Estimates from a network trained on simulations for real and hypothetical materials

monoclinic NaP$_4$N$_7$ (C2/c), calculated at 300 K by ML-DFT-r2SCAN → frequency below which heat is carried (90%) 314 cm-1
orthorhombic Ni$_4$GaSb (nickel gallium antimonide) (Pmc2$_1$) by ML-DFT-r2SCAN → density 9.2 g/cm³